These calculated values have been blurred a little, so none is exact

Formula	Space group	Case	Method	Remark	Result
alpha-Al2O3	R-3c, No. 167	nearest-neighbor Mg_Al–Cl_O pair	approximate DFT-HSE06	-	(2+/0) thermodynamic transition level above the valence band edge 1.04 eV
ferroelectric orthorhombic HfO2	-	nearest-neighbor H_i–La_Hf pair	approximate DFT-HSE06	-	(+/0) thermodynamic transition level below the conduction band edge 5.76 eV
wurtzite GaN	P63mc, No. 186	nearest-neighbor Fe_Ga–Cd_Ga pair	approximate DFT-HSE06	-	complex binding energy (Fermi level at the valence band maximum, positive if bound) 0.05 eV
bixbyite In2O3	-	nearest-neighbor O_i–Hf_In pair	approximate DFT-HSE06	-	(+/-) thermodynamic transition level above the valence band edge 2.28 eV
monoclinic ZrO2	-	nearest-neighbor Ga_Zr–Al_Zr pair	approximate DFT-HSE06	the host may rearrange around Al_Zr–Ga_Zr(+1)	(+/0) thermodynamic transition level above the valence band edge 1.39 eV
fcc Ir	Fm-3m, No. 225	diffusion of the Ti_Ir-V_Ir complex	approximate DFT-r2SCAN	-	E_mig for 3D diffusion 2.94 eV
zincblende GaAs	-	nearest-neighbor V_As–Sn_Ga pair	approximate DFT-HSE06	Sn_Ga–v_As can rearrange into a lower defect; v_As can rearrange into a lower defect	complex binding energy (neutral pair from neutral constituents, positive if bound) 1.8 eV
ordered zincblende Si0.5Ge0.5	F-43m, No. 216	interstitial H (H_i) diffusion, q = +1	approximate DFT-r2SCAN	-	E_mig for 3D diffusion 0.81 eV
HfZrO4	Pc	Sc on Hf's site next to Sr on Hf's site, an ordered alloy	approximate DFT-HSE06	-	(0/-) thermodynamic transition level above the valence band edge 0.55 eV
AlAs	F-43m	B migration by the interstitial mechanism, zinc-blende, charge -1	approximate DFT-r2SCAN	-	E_mig for 3D diffusion 0.38 eV
wurtzite AlN	P63mc	Hf on Al's site next to interstitial N	approximate DFT-HSE06	-	complex binding energy ((Hf_Al–N_i) (q = +2) formed from Hf_Al (q = +1) + N_i (q = +1), positive if bound) -0.67 eV
zincblende ZnS	F-43m, No. 216	interstitial Co (Co_i) diffusion, q = +1, unpaired electrons: 2	approximate DFT-HSE06	-	E_mig for 3D diffusion 0.17 eV
bcc W	Im-3m, No. 229	diffusion of the Sn_W-V_W complex	approximate DFT-r2SCAN	-	E_mig for 3D diffusion 2.59 eV
Cu2O	Pn-3m, No. 224	nearest-neighbor H_i–H_i pair	approximate DFT-HSE06	the host may rearrange around H_i–H_i(-2); the host may rearrange around H_i(-1)	complex binding energy ((H_i–H_i) (q = -2) formed from H_i (q = -1) + H_i (q = -1), positive if bound) 0.06 eV
hexagonal La2O3	P-3m1, No. 164	interstitial Mn (Mn_i) diffusion, q = +3, unpaired electrons: 4	approximate DFT-r2SCAN	The lowest form's or the saddle's largest moves, in the smaller cell and then in HSE06, add up to over 0.8 Å, so HSE06's value is less sure	barrier to migration along the (0 0 1) plane 1.48 eV
cubic Sc2O3	Ia-3	Mg on Sc's site next to interstitial H	approximate DFT-HSE06	-	(+/0) thermodynamic transition level below the conduction band edge 5.15 eV